| Crystal | Symmetry | Theory | Sunlight absorbed by an opaque piece [%] |
|---|---|---|---|
| Ba3CaGa3Pd8 | Immm | ML-r²SCAN | 46 |
| trigonal Ra<sub>6</sub>BaIr<sub>2</sub>Te<sub>2</sub> | #164 | ML-r²SCAN | 68 |
| Hf3Mn2Si4 | C2/m | ML-r²SCAN | 46 |
| tetragonal GaNiPd<sub>2</sub> | #123 | ML-r²SCAN | 36 |
| MgV2 | P1 | ML-r²SCAN | 38 |
| TiNbVW | Cm | ML-r²SCAN | 37 |
| monoclinic Au<sub>5</sub>Zr<sub>6</sub> | #12 | ML-r²SCAN | 40 |
| Zr3Ta2In3Si2S5 | P3m1 | ML-r2SCAN+rVV10 | 50 |
| LaNi2SnSb | P4/nmm | ML-r²SCAN | 48 |
| Ca3Ni8Sn3 | Immm | ML-r²SCAN | 38 |
| Ti6FSb2 | Cmmm | ML-r²SCAN | 44 |
| hexagonal Sc<sub>3</sub>TaMg<sub>3</sub>Ge<sub>2</sub> | #189 | ML-r²SCAN | 47 |
| tetragonal Mg<sub>2</sub>RhMn<sub>10</sub> | #139 | ML-r²SCAN | 44 |
| orthorhombic In<sub>3</sub>GaSn<sub>12</sub>Pd<sub>8</sub> | #71 | ML-r²SCAN | 29 |
| tetragonal ZnGa<sub>2</sub>Fe<sub>6</sub>Co<sub>6</sub>Cu | #123 | ML-r²SCAN | 38 |
| tetragonal YCuGa<sub>5</sub> | #123 | ML-r²SCAN | 28 |
| tetragonal Hf<sub>2</sub>Co<sub>2</sub>Zn | #127 | ML-r²SCAN | 40 |
| Ca2Ir3In5 | Ibam | ML-r²SCAN | 45 |
| orthorhombic Ni<sub>12</sub>GeGa<sub>5</sub> | #71 | ML-r²SCAN | 36 |
| tetragonal PdPt<sub>4</sub>Ni | #121 | ML-r²SCAN | 23 |
| hexagonal Fe<sub>2</sub>Ge<sub>3</sub>PdPtAu<sub>8</sub> | #187 | ML-r²SCAN | 34 |
| monoclinic Sr<sub>2</sub>Pd<sub>6</sub>LaSi | #12 | ML-r²SCAN | 47 |
| cubic Sc<sub>8</sub>Ti<sub>8</sub>Sn<sub>7</sub>GeRh<sub>8</sub> | #216 | ML-r²SCAN | 50 |
| orthorhombic Ba<sub>2</sub>TiAg<sub>6</sub> | #59 | ML-r²SCAN | 41 |